Estimated by a model fitted to DFT

crystal  method  remark  result
interface between rhodium(111) and FeB-structured titanium monosilicide (001)  ML-predicted r²SCAN+rVV10  this method has passed no lab check, and failed one on pairs that react  interface separation energy 4.5 J/m2
Im-3m Mo(100) on R-3m TlSbTe2(10-14)  ML-predicted r²SCAN+rVV10  this method failed a lab check: work of separation  work of separation per unit area 3.2 J/m2
interface between rhenium(0001) and B-terminated CuAl2-structured ditungsten boride (001)  ML-predicted r²SCAN+rVV10  this method has passed no lab check, and failed one on pairs that react  interface separation energy 5.4 J/m2
interface between lithium(110) and zirconia(−111) (baddeleyite type)  ML-predicted r²SCAN+rVV10  this method failed a lab check: a work of adhesion's change between two substrates  interface separation energy 1.3 J/m2
hexagonal LaZn5(10-10)/cubic lithium bromide (100) stack  ML-predicted r²SCAN+rVV10  this method failed a lab check: work of separation  work of separation per unit area 0.5 J/m2
cubic iron(100)/tetragonal niobium arsenide (103) stack  ML-predicted r²SCAN+rVV10  -  work of separation per unit area 3.3 J/m2
tetragonal pentamolybdenum trisilicide (110)/orthorhombic LaRh(111) stack  ML-predicted r²SCAN+rVV10  -  work of separation per unit area 3 J/m2
tetragonal molybdenum disilicide (001)/C49 zirconium disilicide (010) stack  ML-predicted r²SCAN+rVV10  -  work of separation per unit area 3.4 J/m2
interface between calcium(001) and orthorhombic perovskite-structured yttrium orthoaluminate (010)  ML-predicted r²SCAN+rVV10  this method failed a lab check: a work of adhesion's change between two substrates  interface separation energy 2.7 J/m2
pyrite-type palladium diantimonide (110)/CsCl-type thallium chloride (110) stack  ML-predicted r²SCAN+rVV10  this method failed a lab check: work of separation  work of separation per unit area 0.6 J/m2
rock-salt indium monotelluride (111)/L12 ScRh3(100) stack  ML-predicted r²SCAN+rVV10  -  work of separation per unit area 2.7 J/m2
D022 NbGa3(112)/fcc lead(111) stack  ML-predicted r²SCAN+rVV10  -  work of separation per unit area 1.5 J/m2